These calculated values have been blurred a little, so none is exact.

The approximate DFT (r2SCAN) functional places the transition level (0/3−) above Ev for N on O's site next to a vacancy of Sc in cubic Sc2O3 (Ia-3) at 2.18 eV.
With the approximate DFT (r2SCAN) functional, the E_seg,min for Ru alloyed with H (T = 850 K) works out to -0.2 eV.
Estimated metastable transition level (3−/4−) below Ec for the (H_i–Va_Sc) defect complex in cubic O3Sc2 (Ia-3, cubic) (approximate hybrid DFT (HSE06)): 1.92 eV.
Question: For substitutional In on Ge or Si sites at the Ge/Si0.25Ge0.75(001) interface (sheet concentration of 1.59×10¹⁴ atoms/cm²) (remark: the alloy is an ordered stand-in), what is the impurity energy at the interface relative to the Ge interior in approximate DFT (r2SCAN)? Answer: about 0.0 eV.
Here the vacancy formation energy for Re migration by the vacancy mechanism in Ru (P63/mmc, hcp, on Ru's site, paired with a vacancy of Ru) is given by approximate DFT (r2SCAN) as 2.9 eV.
The predicted pair binding energy (neutral defects, positive if bound) for Mg on Zr's site next to N on O's site in monoclinic ZrO2 (P21/c), using approximate hybrid DFT (HSE06), is 2.35 eV.
For the (N_i–S_O) defect complex in m-HfO2 (remark: S_O–N_i(+6) may not be converged; S_O–N_i can rearrange into a lower defect; a level of S_O–N_i may be missing), approximate DFT (r2SCAN) gives the metastable transition level (7+/6+) above Ev as -0.5 eV.
Question: For Pt migration by the interstitial mechanism in Ga2O3 (C2/m, β-phase, charge +2), what is the E_mig along [0 1 0] in approximate hybrid DFT (HSE06)? Answer: about 1.44 eV.
Going by approximate r2SCAN (VASP, relaxed), the ΔΦBn for phosphorus replacing silicon at site 4, surrounded by 2 Ti, 1 Ge and 2 Si, in an amorphous Ti0.50(Si,Ge)0.50 film contacting Si0.5Ge0.5 (sample 11) should be -0.08 eV.
When the (Y_Al–C_Al) defect complex in alpha-Al2O3 (R-3c, rhombohedral) is treated with approximate PBE0, the pair binding energy (C_Al (q = +1) + Y_Al (q = 0) -> (C_Al–Y_Al) (q = +1), positive if bound) is about 1.08 eV.
Our approximate DFT (r2SCAN) estimate of the lowest energy found at a separation of 3.85 Å relative to the nearest-neighbor pair (charge state -1) for the (Zn_Al–Y_Al) defect complex in alpha-Al2O3 is about -0.01 eV.
This section concerns the B-doped a-Ti0.50(Si,Ge)0.50/Si0.5Ge0.5 contact (sample 1, dopant on Ge site 3 in plane 3, with 2 Ge and 2 Si neighbors), whose dopant segregation energy referenced to the bulk in approximate r2SCAN (Ansatz, unrelaxed) is about -0.38 eV.
For reference, the approximate DFT (r2SCAN) Gibbs free energy of grain boundary segregation for Ta alloyed with Mn (T = 400 K) is -0.77 eV.
For the (Sc_Al–Be_Al) defect complex in wurtzite AlN, approximate DFT (r2SCAN) gives the donor level (+/0) above Ev as about -0.8 eV.
The conduction band offset ΔEc (positive if lower in GeS) for R3m InSe(0001) on Pnma GeS(001), according to approximate r2SCAN+rVV10 with HSE06 band edges, is about -1.20 eV.
Question: For the (S_O–Be_Ga) defect complex in beta-Ga2O3 (C2/m, monoclinic), what is the pair binding energy (neutral defects, positive if bound) in approximate hybrid DFT (HSE06)? Answer: about 1.23 eV.
For monolayer SnO on Mo(111), approximate r2SCAN+rVV10 gives the Wad (unrelaxed) as 1.88 J/m^2.
With approximate DFT (r2SCAN), the impurity transfer energy from bulk GaN to bulk AlN for the AlN/GaN(0001) heterojunction with an interfacial O_N defect (sheet concentration of 2.85×10¹⁴ atoms/cm²) is 0.49 eV.
